Estimated by a model fitted to DFT

compound & symmetry & system & functional & remark & result \\
\hline
silicon & - & As_Si-Pd_Si complex & ML-estimated HSE06 & - & Fermi-level-dependent binding energy at mid-gap 0.49 eV \\
wurtzite AlN & P63mc & nearest-neighbor pair of a W atom occupying an Al site and Sn in place of one Al atom & ML-HSE06 & - & binding energy for E_F pinned at the valence band's top -1.67 eV \\
wurtzite GaN & P63mc & P at a site normally held by Ga paired with Ag at a site normally held by Ga at nearest-neighbour distance & ML-estimated HSE06 & shallow levels aren't counted & +2/+1 transition level relative to the CBM (downward) 3.06 eV \\
hexagonal GeO2 & - & nearest-neighbor pair of a C atom at an interstitial site and Zr at a Ge site & ML-HSE06 & - & binding energy when E_F lies at the host's own trapped hole's level 0.38 eV \\
β-Ga2O3 & - & Zr substituting for Ga beside As on the Ga site & ML-estimated HSE06 & - & complex binding energy, As_Ga(0) + Zr_Ga(+1) → As_Ga–Zr_Ga(+1) 0.21 eV \\
monoclinic ZrO2 & - & Be_Zr-Ca_Zr pair & estimated HSE06 & - & Fermi-level-dependent binding energy at the conduction band's bottom -0.33 eV \\
zincite (ZnO) & - & In_Zn-Re_Zn complex & estimated HSE06 & shallow levels aren't counted & +4/+3 charge-state transition energy above the VBM 0.7 eV \\
cassiterite (SnO2) & - & Cu atom at an interstitial site beside a V_Sn vacancy & ML-HSE06 & shallow levels aren't counted & +1/-1 level relative to the VBM 1.31 eV \\
bixbyite In2O3 & - & substitutional Mg on the In sublattice paired with Ni replacing an In atom & ML-estimated HSE06 & - & equilibrium binding energy at mid-gap 0.11 eV \\
alpha-Al2O3 & R-3c & C_O-V_Al pair & ML-HSE06 & shallow levels aren't counted & transition level for +5/+3 relative to the VBM 1.12 eV \\
Sc2O3 & Ia-3 & Ca_Sc-V_Sc pair in the -4 charge state, bixbyite & ML-predicted HSE06 & - & migration enthalpy 2.51 eV \\
zinc-blende ZnTe & - & one Si atom in place of a host Zn atom in the first coordination shell of the Be interstitial & surrogate HSE06 & shallow levels aren't counted & 0/-2 level relative to the VBM 2.18 eV \\
InGaZnO4 & P2/m & one S atom in place of a host O atom and a single S atom replacing O on neighbouring sites, an ordered alloy & ML-estimated HSE06 & - & complex binding energy for total charge +4 0.13 eV \\
CuAu-type InGaAs2 & - & extra Fe atom between lattice sites immediately neighbouring Ge on the Ga sublattice, an ordered alloy & surrogate HSE06 & - & energy gain upon Ge_Ga(+1) + Fe_i(+1) → Ge_Ga–Fe_i(+2) -0.34 eV \\
3C-SiC & - & S substituting for C next to substitutional Te on the C sublattice & estimated HSE06 & - & binding energy (positive if they attract) (S_C(+2) + Te_C(+2) + 2 e⁻ → S_C–Te_C(+2)) -0.97 eV \\
HfSiO4 & I41/amd & Al atom occupying a Si site paired with S replacing an O atom & ML-predicted HSE06 & - & binding energy of the pair in charge state +3 2.71 eV \\
rock-salt MgO & - & interstitial N next to P occupying one O site & ML-estimated HSE06 & shallow levels aren't counted & transition level above valence band (0/-1) 4.02 eV \\
SiGe, ordered as zinc blende (the real alloy is random) & - & Au on Ge's site next to Sb on Si's site & estimated HSE06 & - & binding energy (positive if they attract) (Fermi level at mid-gap) 0.76 eV \\
α-quartz SiO2 & - & complex of Nb replacing a Si atom and a Na interstitial & ML-HSE06 & shallow levels aren't counted & +2/+1 level below the conduction band minimum 4.35 eV \\
β-Si3N4 & - & complex of Hf substituting for Si and a Cr interstitial & ML-HSE06 & - & pair binding energy at total charge -2 1.39 eV \\
rutile (TiO2) & - & N on O's site next to interstitial Fe & surrogate HSE06 & shallow levels aren't counted & +8/+7 level, VBM-referenced 0.61 eV \\
Si2N2O & Cmc21 & N_O-Fe_i pair & ML-predicted HSE06 & - & binding energy of the neutral pair 2.89 eV \\
orthorhombic NiSi & - & vacancy-assisted Sc on Ni sites (with V_Ni) & estimated r2SCAN & - & energy barrier for diffusion (excluding formation) 2.25 eV \\
C & Fd-3m & Lu hopping via vacancies, diamond-cubic, on C's site, paired with a vacancy of C, charge -2 & ML-estimated HSE06 & - & migration barrier 9.26 eV \\